Surrogate-model predictions

* wurtzite GaN [P6₃mc], Na_{Ga}–Cᵢ center: ML-estimated DFT-HSE06 (remark: shallow levels aren't counted) (0/-1) acceptor level above the valence band 2.43 eV
* c-BN, La_{B}–Si_{B} center: estimated DFT-HSE06 (remark: shallow levels aren't counted) (+1/-1) transition level above the valence band 5.26 eV
* monoclinic HfO₂ [P2₁/c], Beᵢ–Liᵢ center: ML-estimated DFT-HSE06 (remark: shallow levels aren't counted) (+1/-1) transition level above the valence band 5.15 eV
* monoclinic ZrO₂ [P2₁/c], Zn_{Zr}–Oᵢ center: ML-DFT-HSE06 (remark: shallow levels aren't counted) (0/-2) transition level above the valence band 1.71 eV
* α-Al₂O₃ [R-3c], C_{Al}–W_{Al} center: surrogate DFT-HSE06 (remark: shallow levels aren't counted) (+2/+1) double donor level above the valence band 3.89 eV
* 4H-SiC [P63mc], Al on Si's site next to Sn on C's site: ML-predicted DFT-HSE06 (remark: shallow levels aren't counted) (0/-1) acceptor level above the valence band 1.62 eV
* monoclinic Ga₂O₃, Mo_{Ga}–Feᵢ center: surrogate DFT-HSE06 (remark: shallow levels aren't counted) (+3/+2) triple donor level above the valence band 1.75 eV
* diamond cubic Si [Fd-3m], Sb_{Si}–Se_{Si} center: surrogate DFT-HSE06 (remark: shallow levels aren't counted) (+2/+1) double donor level above the valence band 0.02 eV
* c-In₂O₃, Ca_{In}–Zr_{In} center: surrogate DFT-HSE06 (remark: shallow levels aren't counted) (+1/0) donor level above the valence band 0.32 eV
* alpha-quartz SiO₂ [P3₂21], Hf_{Si}–Y_{Si} center: ML-DFT-HSE06 (remark: shallow levels aren't counted) (+1/0) donor level above the valence band 1.18 eV
* anatase TiO₂ [I4₁/amd], Feᵢ–Nᵢ center: ML-estimated DFT-HSE06 (remark: shallow levels aren't counted) (+5/+4) transition level above the valence band 1.48 eV
* wurtzite AlN, Y-for-Al substitution paired with vanadium in an interstitial position: surrogate DFT-HSE06 (remark: shallow levels aren't counted) (+2/+1) double donor level above the valence band 2.7 eV